# Surrogate-model predictions

Cu4Si6H18C3O2 (P2/m); ML-r²SCAN + spin-orbit coupling; r2SCAN Eg w/ SOC: 2.58 eV
CaAl2Tl2Cd3Te8 (Cccm); ML-r²SCAN + spin-orbit coupling; r2SCAN Eg w/ SOC: 1.48 eV
Rb4Ti2(SbO4)F9 (P21/c); ML-r²SCAN + spin-orbit coupling; r2SCAN Eg w/ SOC: 3.67 eV
Zn6ThO8 (Fm-3m); ML-r²SCAN + spin-orbit coupling; r2SCAN Eg w/ SOC: 1.49 eV
Cd2Pd(SbO4)2 (C2/m); ML-r²SCAN + spin-orbit coupling; r2SCAN Eg w/ SOC: 0.64 eV
S8HCsN4O2 (P-1); ML-r²SCAN + spin-orbit coupling; r2SCAN Eg w/ SOC: 2.77 eV
BaScAsH2 (Cmcm); ML-r²SCAN + spin-orbit coupling; r2SCAN Eg w/ SOC: 0.30 eV
SrCsScTe3 (P-1); ML-r²SCAN + spin-orbit coupling; r2SCAN Eg w/ SOC: 1.54 eV
Zr(BH4)2F2 (Fmm2); ML-r²SCAN + spin-orbit coupling; r2SCAN Eg w/ SOC: 4.71 eV
CaSiCl2OF2 (Cm); ML-r²SCAN + spin-orbit coupling; r2SCAN Eg w/ SOC: 6.23 eV
Rb2CaCeSe4 (P2/m); ML-r²SCAN + spin-orbit coupling; r2SCAN Eg w/ SOC: 0.78 eV
Ge9H13N3O (P-1); ML-r²SCAN + spin-orbit coupling; r2SCAN Eg w/ SOC: 2.37 eV
RbCeAgSe3 (Cmcm); ML-r²SCAN + spin-orbit coupling; r2SCAN Eg w/ SOC: 0.69 eV
CsLiThTe3 (Cmcm); ML-r²SCAN + spin-orbit coupling; r2SCAN Eg w/ SOC: 1.82 eV
MgCd3Se4 (P-43m); ML-r²SCAN + spin-orbit coupling; r2SCAN Eg w/ SOC: 1.50 eV
LaNb3S9 (C2/m); ML-r²SCAN + spin-orbit coupling; r2SCAN Eg w/ SOC: 0.48 eV
Rb2PdS16 (P-4b2); ML-r²SCAN + spin-orbit coupling; r2SCAN Eg w/ SOC: 1.57 eV
Sr2Ca2Ti2S3O9 (Pca21); ML-r²SCAN + spin-orbit coupling; r2SCAN Eg w/ SOC: 1.76 eV
CaCdO2 (R3m); ML-r²SCAN + spin-orbit coupling; r2SCAN Eg w/ SOC: 1.64 eV
K2CeO3 (C2/m); ML-r²SCAN + spin-orbit coupling; r2SCAN Eg w/ SOC: 2.55 eV
H12C16IN6ClO4 (Cc); ML-r²SCAN + spin-orbit coupling; r2SCAN Eg w/ SOC: 2.13 eV
RbCeO(AsO4) (C2/c); ML-r²SCAN + spin-orbit coupling; r2SCAN Eg w/ SOC: 2.05 eV
CsGaP2Se3S4 (C2); ML-r²SCAN + spin-orbit coupling; r2SCAN Eg w/ SOC: 2.28 eV
BaYCuTeSe2 (Cmcm); ML-r²SCAN + spin-orbit coupling; r2SCAN Eg w/ SOC: 0.84 eV
RhNb3(VO4)6 (R3); ML-r²SCAN + spin-orbit coupling; r2SCAN Eg w/ SOC: 1.28 eV
Sb2O3 (P21); ML-r²SCAN + spin-orbit coupling; r2SCAN Eg w/ SOC: 2.85 eV
Rb4Li2B2TeSe6 (P-1); ML-r²SCAN + spin-orbit coupling; r2SCAN Eg w/ SOC: 1.87 eV
Ag2Zr(AsO4)2 (P-3); ML-r²SCAN + spin-orbit coupling; r2SCAN Eg w/ SOC: 2.85 eV
Ca2B2O5 (P-4); ML-r²SCAN + spin-orbit coupling; r2SCAN Eg w/ SOC: 5.42 eV
MgGaAlSnN4 (P-421c); ML-r²SCAN + spin-orbit coupling; r2SCAN Eg w/ SOC: 1.97 eV
LiMgBi (P4/nmm); ML-r²SCAN + spin-orbit coupling; r2SCAN Eg w/ SOC: 0.22 eV
ordered Hf0.5Zr0.5NBr (Pmm2); ML-r²SCAN + spin-orbit coupling; r2SCAN Eg w/ SOC: 2.34 eV